Machine-learned estimates follow: all values approximate what the named method would give, and none is a calculation or measurement. Some random noise has been added.

The ML-estimated r²SCAN interface segregation energy for N at a site normally held by Si at the buried interface of TiPt3-covered Si(111) (remark: an idealized interface) is -1.09 eV.
Result for Ga on Si's site next to interstitial vanadium in zinc-blende SiGe (F-43m, an ordered alloy), ML-estimated HSE level, E_bind for neutral pair from neutral constituents (positive if bound): about 1.2 eV.
For the K(110)-on-B-terminated Ta2B(001) interface carrying 6.7 atoms of B per square nanometre (remark: this method has passed no lab check, and failed one on pairs that react), the ML-estimated r2SCAN+rVV10 work of separation is 1.75 J/m².
Going by ML-estimated HSE, the pairing energy (isolated neutral defects minus neutral pair, positive if bound) for Fe substituting for Mo paired with Sb at a site normally held by S at nearest-neighbour distance in ML MoS2 should be about 1.43 eV.
With exchange and correlation described by ML-estimated HSE, the cumulative binding energy for a vacancy whose nearest neighbours include one Sn and two In in diamond cubic Si (remark: all defects neutral) is 4.33 eV.
Within ML-estimated HSE, the binding energy E_b for neutral pair from neutral constituents (energy cost of separating the pair) for Be on Ge's site next to interstitial Mo in diamond-cubic Ge (Fd-3m) comes to 1.6 eV.
According to ML-estimated HSE, the binding energy for the Sb_S substitutional defect as a nearest neighbour of an extra Au atom on the monolayer in ML WS2 (remark: all defects neutral) equals 1.0 eV.
This section concerns an interstitial Pt atom neighboring an interstitial S atom in cubic C (Fd-3m, #227), whose pair binding energy for neutral defects (> 0 is attractive) in ML-estimated HSE is about 6.15 eV.
Applied to the defect in Si made by adding a single H interstitial to a vacancy with two Se on neighbouring lattice sites (remark: all defects neutral), ML-estimated HSE gives the interstitial-to-cluster binding energy as about 2.67 eV.
What does ML-estimated r2SCAN+rVV10 give for the work of separation (relaxed, with the impurity staying on whichever surface gives the lower energy) of Ag(111) bonded to RuO2(110) with 6.8 atoms/nm² of Ti in between (remark: this method has passed no lab check, and failed one on pairs that react)? 0.7 J/m².
The ML-estimated r2SCAN+rVV10 data give the interfacial work of separation (both surfaces relaxed, impurity retained by the one that binds it more strongly) for the Al3Sc(111)/WSi2(001) junction incorporating B at a coverage of 1/2 ML (remark: this method has passed no lab check, and failed one on pairs that react) as 2.85 J/m².
Within ML-estimated r2SCAN+rVV10, the relaxed separation work (lower of the values for leaving the impurity on the film or on the substrate) for an interface holding an amount of C equivalent to 1.12 ML between In(101) and Mo-terminated SrMoO3(001) (remark: this method has passed no lab check, and failed one on pairs that react) comes to about 0.94 J/m².
We report the ML-estimated r²SCAN relaxed work of separation for the interface between W(110) and α-cristobalite-type SiO2(101) containing 3.7e14 atoms/cm² of O (remark: not checked against measurements) as 0.0 J/m².
